Learned estimates of DFT results for possibly hypothetical materials (not calculations)

With ML-r2SCAN+U, we obtain for the (110) surface plane of CaYFe₂O₅ (space group P4̄) (from the bulk band edges) an EA of 2.6 eV.

Calculations on Y₆MnGe₂ (space group C2/m) with ML-r2SCAN yield a transport spin polarisation of 5 %.